Compound	Space group	Case	Functional	Remark	Result
Ca3Ag7Zn2	R-3m	-	ML-GGA-PBEsol	-	elastic shear modulus 23.5 GPa
Nd7ThRu8O24	Pm	neutral vacancy on the oxygen sublattice (V(O)), in the oxygen-rich limit	ML-r²SCAN	-	defect formation energy 4.14 eV
1L PbI2 contacted by Co(0001)	-	-	ML-r2SCAN+rVV10	-	unrelaxed work of separation W_sep 0.59 J m⁻²
Sn(100)/GeO2(110) (rutile type)	-	-	ML-r2SCAN+rVV10	this method failed a lab check	reversible work per unit area to separate the interface into two free surfaces 0.95 J m⁻²
In2Sn4PH4Br11	P-1	-	ML-r2SCAN+rVV10	-	mh 1.57 m0
AgYSe2	R3m	neutral vacancy on the silver sublattice (V(Ag)), in the silver-rich limit	ML-r²SCAN	-	defect formation energy 0.60 eV
BaAgP	Pnma	hydrogen interstitial defect (H(i))	ML-HSE	further charges may be stable	trap level Et − Ev (0/1-) 0.36 eV
FeCuGa	P63/mmc	(10-10) surface	ML-r²SCAN	-	specific surface energy 1.64 J m⁻²